compound; symmetry; method; result
orthorhombic Al2B6Cr20Sb3Sn; Amm2; ML-DFT (r2SCAN); Fermi-level spin polarization 4 %
YInCF2; P3m1; ML-DFT (r2SCAN); effective mass of electrons in the (001) plane 0.37 m_0
rhombohedral Ba4F7NaO2Zn; R-3m; ML-r2SCAN with spin–orbit coupling; spin splitting of the valence band 0.00 meV
tetragonal As2NiPdY; P4/nmm; ML-DFT (r2SCAN); C13 105 GPa